Calculated results with some random noise added

[approximate HSE06] InGaZnO4 (P2/m), extra, interstitial O atom, an ordered alloy: transition level below conduction band (+1/0) = 2.1 eV
[approximate r2SCAN] W (Im-3m), interstitial F diffusion, bcc: rate-limiting migration barrier (in all three dimensions) = 0.26 eV
[approximate r2SCAN] CdTe (F-43m), Ni interstitial in charge state +1, zinc-blende, unpaired electrons: 1 (remark: The search reached its limit of time before it had tried every likely hop, so a lower path is likelier than usual): kinetic barrier to long-range diffusion (in all three dimensions) = 0.08 eV
[approximate HSE06] 4H-SiC, substitutional F on the C sublattice beside C replacing a Si atom: binding energy (positive if they attract) (Fermi level at the conduction band's bottom) = 2.16 eV